crystal & symmetry & case & functional & remark & result \\
\hline
amorphous silicon-antimony-tellurium-selenium (5 at.% Si, 6 at.% Sb, 65 at.% Te and 24 at.% Se) & - & - & an ML model of a learned potential & - & ρ$_{mass}$ 5.29 g/cm3 \\
bilayer TaCo$_{2}$O$_{2}$ & - & - & ML-r2SCAN+rVV10 & this method failed a lab check & work of separation W$_{sep}$ 0.418 J m⁻² \\
Ag$_{2}$CdTiTe$_{2}$Se$_{2}$ & C2 & antimony substituting for tellurium (SbTe), under the most favorable growth conditions for the defect & ML-r2SCAN+rVV10 with HSE06 band edges & further charges may be stable & energy of defect formation with the Fermi level at the gap centre 1.10 eV \\
CaAl$_{2}$SnP$_{4}$ & I$\bar{4}$ & - & ML-r²SCAN & - & shear modulus G 20.5 GPa \\
Al(111) on B-terminated W$_{2}$B(001) & - & - & ML-r2SCAN+rVV10 & this method failed a lab check & W$_{sep}$ 3.02 J m⁻² \\
amorphous Ta77W23 oxide & - & - & ML-r2SCAN+rVV10 & a learned potential made the glass & mass density ρ$_{m}$ 6.86 g/cm3 \\
Mg$_{2}$SSe & R3m & iron substituting for magnesium (FeMg) & an ML model of the study of a defect (r2SCAN+rVV10, against HSE06's band edges) & further charges may be stable & energy of formation of the defect with the Fermi energy at the gap centre, in the growth limit that favours it 0.46 eV \\
Ca$_{2}$BeN$_{2}$ & C2/m & beryllium-on-nitrogen antisite defect (BeN) & ML-HSE & further charges may be stable & ε(+1/0) − E$_{v}$ 1.50 eV \\
C$_{7}$H$_{14}$N$_{2}$O$_{4}$(02$\bar{1}$) slab & P$\bar{1}$ & from the bulk band edges & ML-r²SCAN & - & E$_{vac}$ − E$_{VBM}$ 6.15 eV \\
Zn$_{9}$In$_{14}$Sn$_{9}$SbP$_{31}$ & P2$_{1}$ & - & ML-r2SCAN+rVV10 & without LO-TO splitting & highest-frequency Γ mode without LO–TO splitting 358 cm⁻¹ \\
Y$_{2}$HfO$_{5}$ & P2$_{1}$/c & neutral vacant oxygen site (VO), under oxygen-rich conditions & ML-r²SCAN & - & defect formation enthalpy ΔH$_{f}$ 6.58 eV \\
a-Al$_{2}$O$_{3}$ with a largely disordered BaRe metal gate & - & - & ML-r²SCAN & a learned potential made the glass; this method failed a lab check & effective work function (EWF) 3.09 eV \\
HfCoBC & P4/nmm & - & ML-r²SCAN & - & formation energy -0.63 eV per atom \\
IrP$_{2}$ & P2$_{1}$/c & nitrogen substituting for phosphorus (NP) & ML-r2SCAN with HSE06 band edges & further charges may be stable & ε(0/−1) − E$_{v}$ 1.09 eV \\
Ca$_{2}$CuIn & P6$_{3}$/m & - & ML-r²SCAN & - & electron-phonon resistivity at 300 K 47 micro-ohm cm \\
Ga$_{0.6875}$In$_{0.3125}$As–Al$_{0.625}$Ga$_{0.375}$As$_{0.125}$P$_{0.875}$ heterointerface on a (001) GaP$_{0.9375}$Sb$_{0.0625}$ substrate & - & - & ML-HSE06 + spin-orbit coupling & this method failed a lab check & valence band offset (In$_{0.3125}$Ga$_{0.6875}$As relative to Al$_{0.625}$Ga$_{0.375}$As$_{0.125}$P$_{0.875}$) 1.09 eV \\
crystalline AgIr on amorphous HfO2 with 4.5 O/nm² between them & - & - & ML-r²SCAN & a learned potential made the glass & unrelaxed work of separation 2.30 J m⁻² \\
amorphous Si-La-O (cation ratio Si:La = 64:36) & - & - & ML-r²SCAN & a learned potential made the glass & predicted band gap (tail states included) 4.56 eV \\
P-1 Ca2V2O7(001) on Pnma Sb2Se3(100) & - & - & ML-r2SCAN+rVV10 with HSE06 band edges & - & valence band offset (Ca$_{2}$V$_{2}$O$_{7}$ relative to Sb$_{2}$Se$_{3}$) -2.64 eV \\
Pt$_{2}$B$_{2}$TeSe$_{3}$(10$\bar{1}$) slab & P2$_{1}$ & - & ML-r²SCAN & - & E$_{vac}$ − E$_{VBM}$ 5.26 eV \\
FrB$_{2}$H$_{7}$(102) slab & P4$_{1}$22 & - & ML-r²SCAN & - & E$_{vac}$ − E$_{VBM}$ 6.89 eV \\
Mg$_{4}$CdS$_{5}$ & I$\bar{4}$ & neutral vacant sulfur site (VS), under sulfur-rich conditions & ML-r²SCAN & - & defect formation enthalpy ΔH$_{f}$ 3.87 eV \\
Cs$_{2}$Ir$_{5}$O$_{10}$ & P$\bar{1}$ & - & ML-r²SCAN & - & shear modulus G 24.4 GPa \\
bilayer PdAsSe & - & - & ML-r2SCAN+rVV10 & this method failed a lab check & work of separation W$_{sep}$ 0.461 J m⁻² \\
SrCaTeSe & Pmmn & - & ML-HSEsol & - & formation energy -2.11 eV per atom \\
Rb$_{2}$Ca(CO$_{3}$)$_{2}$ & R$\bar{3}$m & - & ML-r²SCAN & - & effective mass (holes) 2.71 mₑ \\
Pt$_{2}$O$_{3}$Ag$_{3}$ & P6$_{3}$/mmc & - & ML-r²SCAN & - & shear modulus G 27.0 GPa \\
Sc$_{3}$SiS$_{2}$ & Immm & - & ML-r2SCAN+rVV10 & - & bulk modulus K 97 GPa \\
CaPt(SO$_{4}$)$_{2}$ & C2/m & - & ML-r²SCAN & - & effective mass (holes) 4.3 mₑ \\
β-Al0.75Ga1.25O3/β-Al1.5In0.5O3 on β-Al0.75In0.25GaO3(010) & - & - & an ML model of a dielectric-dependent hybrid + spin-orbit coupling & this method failed a lab check & conduction band offset (β-Al$_{1.5}$In$_{0.5}$O$_{3}$ relative to β-Al$_{0.75}$Ga$_{1.25}$O$_{3}$) 0.02 eV \\
Zn3SnS2F6 & P-3m1 & F vacancy & ML-r2SCAN with HSE06 band edges & further charges may be stable & ε(+1/0) − E$_{v}$ 3.37 eV \\
RbBaBO$_{3}$ & C2/m & - & ML-r²SCAN & - & ion-clamped dielectric constant 2.89 \\